Machine-learning estimates, not calculations

Task: estimate the ML-estimated hybrid DFT (HSE06) result for P migration by the interstitial mechanism in HfO2 (P21/c) (monoclinic, charge +3).
Answer: migration barrier 2.47 eV

Task: estimate the ML-DFT (r2SCAN) result for migration of the P interstitial in zinc oxide (+1 charge state).
Answer: migration barrier 1.35 eV

Q: What does surrogate DFT (r2SCAN) give for Y migration by the vacancy mechanism in TiC (Fm-3m) (rock-salt, on Ti's site, paired with a vacancy of Ti)?
A: The migration barrier is 4.96 eV.

Q: What does ML-predicted hybrid DFT (HSE06) give for V(Si)-mediated S(Si) diffusion in 3C-silicon carbide (-2 charge state)?
A: The migration barrier is 4.49 eV.

Q: What does ML-predicted DFT (r2SCAN) give for V(Ta)-mediated H(Ta) diffusion in bcc tantalum?
A: The migration barrier is 0.72 eV.

Q: What does surrogate hybrid DFT (HSE06) give for migration of the W interstitial in silicon (-1 charge state)?
A: The migration barrier is 1.49 eV.

Q: What does ML-hybrid DFT (HSE06) give for Ta migration by the interstitial mechanism in ZrSiO4 (I41/amd) (zircon-type, charge +5)?
A: The migration barrier is 1.59 eV.

Task: estimate the estimated DFT (r2SCAN) result for V(As)-mediated O(As) diffusion in gallium arsenide (+2 charge state).
Answer: migration barrier 2.55 eV

Task: estimate the ML-DFT (r2SCAN) result for V(O)-mediated N(O) diffusion in α-quartz silica (neutral).
Answer: migration barrier 4.41 eV

Q: What does ML-predicted DFT (r2SCAN) give for migration of the He interstitial in cadmium telluride (+2 charge state)?
A: The migration barrier is 0.65 eV.

Task: estimate the ML-estimated hybrid DFT (HSE06) result for Mn migration by the interstitial mechanism in HfSiO4 (I41/amd) (zircon-type, charge +2).
Answer: migration barrier 0.37 eV

Task: estimate the surrogate DFT (r2SCAN) result for migration of the Cd interstitial in hexagonal lanthana (neutral).
Answer: migration barrier 0.75 eV

Q: What does ML-predicted hybrid DFT (HSE06) give for V(Ga)-mediated W(Ga) diffusion in β-gallium(III) oxide (-2 charge state)?
A: The migration barrier is 2.84 eV.

Task: estimate the ML-DFT (r2SCAN) result for migration of the Bi interstitial in rutile titanium dioxide (+5 charge state).
Answer: migration barrier 1.84 eV

Q: What does ML-predicted DFT (r2SCAN) give for Ga migration by the vacancy mechanism in In2O3 (Ia-3) (bixbyite, on O's site, paired with a vacancy of O, charge +1)?
A: The migration barrier is 2.54 eV.

Task: estimate the estimated DFT (r2SCAN) result for migration of the Hf interstitial in wurtzite beryllium oxide (neutral).
Answer: migration barrier 1.83 eV

Task: estimate the estimated DFT (r2SCAN) result for V(Si)-mediated Sb(Si) diffusion in fluorite-type cobalt disilicide.
Answer: migration barrier 2.08 eV

Q: What does surrogate DFT (r2SCAN) give for V(Cu)-mediated Hf(Cu) diffusion in copper?
A: The migration barrier is 0.86 eV.

Q: What does estimated DFT (r2SCAN) give for Ga migration by the vacancy mechanism in AlN (P63mc) (wurtzite, on N's site, paired with a vacancy of N, charge -1)?
A: The migration barrier is 4.6 eV.

Q: What does ML-DFT (r2SCAN) give for Sb migration by the interstitial mechanism in AlAs (F-43m) (zinc-blende, charge -1)?
A: The migration barrier is 0.94 eV.

Q: What does ML-predicted DFT (r2SCAN) give for migration of the Ta interstitial in zincblende zinc sulphide (+1 charge state)?
A: The migration barrier is 1.14 eV.

Q: What does ML-estimated DFT (r2SCAN) give for migration of the Zr interstitial in zincblende boron arsenide (neutral)?
A: The migration barrier is 2.67 eV.

Task: estimate the ML-hybrid DFT (HSE06) result for migration of the Au interstitial in cuprite copper(I) oxide (-1 charge state).
Answer: migration barrier 0.48 eV

Q: What does surrogate DFT (r2SCAN) give for migration of the S interstitial in corundum aluminum oxide (neutral)?
A: The migration barrier is 1.5 eV.